ML-r²SCAN predicts that Ge(111) covered by ZrRh3 has an interfacial energy γ of 0.02 J m⁻².

ML-r²SCAN gives Ga2AsP(001) covered by ScPd2Ga an interfacial energy γ of 0.59 J m⁻².

ML-r²SCAN gives AlGaAs2(001) covered by ErAu2 an interfacial energy γ of 0.38 J m⁻².

ML-r²SCAN gives Ba on AlN(0001) an interfacial energy γ of 1.52 J m⁻².

ML-r²SCAN gives LaCu2 on ZnTe(110) an interfacial energy γ of -1.13 J m⁻².

ML-r²SCAN predicts that Si(111) covered by PtTe has an interfacial energy γ of -0.20 J m⁻².

ML-r²SCAN predicts that SiGe(110) covered by ScZn12 has an interfacial energy γ of 0.80 J m⁻².

ML-r²SCAN predicts that Si(100) covered by Pd5B2 has an interfacial energy γ of 0.00 J m⁻².